Output of a DFT surrogate for known or invented materials (not first-principles results):

Na2BiSbSe4 (P2/m) by ML-r2SCAN+rVV10 => estimated band gap 1.07 eV
β-(In<sub>x</sub>Ga<sub>1−x</sub>)<sub>2</sub>O<sub>3</sub> (x = 0.125)/β-AlIn<sub>x</sub>Ga<sub>1−x</sub>O<sub>3</sub> (x = 0.5) grown on β-Al<sub>0.25</sub>Ga<sub>1.75</sub>O<sub>3</sub>(−201) by an ML model of a dielectric-dependent hybrid with spin–orbit coupling (remark: this method failed a lab check) => VBM of β-In<sub>0.25</sub>Ga<sub>1.75</sub>O<sub>3</sub> relative to β-AlIn<sub>0.5</sub>Ga<sub>0.5</sub>O<sub>3</sub> -0.09 eV
amorphous La36In30Zr26Hf8 oxynitride with 50% N by ML-r2SCAN+rVV10 (remark: a learned potential made the glass) => energy of formation ΔE<sub>f</sub> -2.21 eV per atom
Cd2Zn3Se3S2 (P21) by ML-r2SCAN => formation energy per atom -0.84 eV per atom
SbZr on amorphous Al2O3 by ML-r2SCAN (remark: a learned potential made the glass) => unrelaxed work of separation 0.89 J m-2
BiSiO<sub>3</sub> (P-31m) by ML-r2SCAN+rVV10 => CBM effective mass 0.39 m_0
CrCa<sub>2</sub>O<sub>5</sub>(20-1) surface (C2/m), from the bulk band edges by ML-HSE06 => ionisation energy 6.52 eV
TiNi/InAlP<sub>2</sub>(001) Schottky contact by ML-r2SCAN with HSE06 band edges (remark: this method failed a lab check) => Φ<sub>Bn</sub> 0.95 eV